{"formula": "hexagonal Nb₃SiSe₆", "sg": "P6₃22", "xc": "ML-DFT-r2SCAN", "stiffness matrix element C13 [GPa]": 39}
{"formula": "monoclinic Mn₈CaO₁₆", "sg": "Pc", "xc": "ML-r2SCAN+U", "stiffness matrix element C13 [GPa]": 95}
{"formula": "orthorhombic Zn₃RhSc₄", "sg": "Pmmm", "xc": "ML-DFT-r2SCAN", "stiffness matrix element C13 [GPa]": 71}
{"formula": "tetragonal Bi₂PdAl₄", "sg": "I4/mcm", "xc": "ML-DFT-r2SCAN", "stiffness matrix element C13 [GPa]": 42}